ML estimates for possibly hypothetical materials

ML-DFT-r2SCAN run on MgO4W (111) surface (F-43m) finished: ionisation energy = 7.72 eV
ML-DFT-r2SCAN run on Mg4SnS6 (Cc), (13-3) surface finished: ionisation energy = 6.29 eV
ML-r²SCAN+rVV10 run on As2O5 (110) surface (I4/mmm) finished: ionisation energy = 8.59 eV
ML-r²SCAN+rVV10 run on BeZnTeSe (R3m), (11-20) surface finished: ionisation energy = 5.60 eV
ML-r²SCAN+U run on SrCaMg2O4 (Pca21), (110) surface finished: ionisation energy = 4.20 eV
ML-DFT-r2SCAN run on AgBeLiS4Si (103) surface (P-1) finished: ionisation energy = 5.98 eV
ML-DFT-r2SCAN run on scheelite AsGdO4 (130) surface finished: ionisation energy = 7.25 eV
ML-DFT-r2SCAN run on BaCa2F8Zn (2-10) surface (P-1) finished: ionisation energy = 7.61 eV
ML-r²SCAN+rVV10 run on KMg4Sb3 (10-14) surface (R-3m) finished: ionisation energy = 3.92 eV
ML-DFT-r2SCAN run on Cs2K4Sn3Te12Zn3 (0001) surface (R-3m) finished: ionisation energy = 4.15 eV
ML-DFT-r2SCAN run on MnSc2Se2S2 (Imma), (110) surface finished: ionisation energy = 5.63 eV
ML-r²SCAN+rVV10 run on Th4NpS10 (I4/m), (100) surface finished: ionisation energy = 5.81 eV
ML-r²SCAN+rVV10 run on PbSeS (I212121), (100) surface finished: ionisation energy = 5.08 eV
ML-DFT-r2SCAN run on Br3NP2Sr6 (001) surface (C2) finished: ionisation energy = 3.55 eV
ML-r²SCAN+rVV10 run on F20SnTe2Ti2 (100) surface (P-1) finished: ionisation energy = 9.60 eV
ML-DFT-r2SCAN run on O6Si2Ti (100) surface (P4_32_12) finished: ionisation energy = 7.45 eV
ML-DFT-r2SCAN run on Ge2InNaO6 pyroxene (001) surface finished: ionisation energy = 6.71 eV
ML-DFT-r2SCAN run on Zr6Sn7O26 (C2/c), (100) surface finished: ionisation energy = 7.41 eV
ML-r²SCAN+rVV10 run on Bi2AcWO6Br3 (P21/m), (10-1) surface finished: ionisation energy = 7.04 eV
ML-r²SCAN+D4 run on Cu2MgGeTe4 (I-42m), (001) surface finished: ionisation energy = 4.93 eV
ML-DFT-r2SCAN run on S4Sr3Zn (11-20) surface (P3m1) finished: ionisation energy = 4.49 eV
ML-r²SCAN+U run on CrGa8O24V7 (01-11) surface (P-3m1) finished: ionisation energy = 4.83 eV
ML-DFT-r2SCAN run on HfO4Si (100) surface (I4_1md) finished: ionisation energy = 7.54 eV
ML-r²SCAN+rVV10 run on AsInMg2Te2 (11-20) surface (P3m1) finished: ionisation energy = 5.54 eV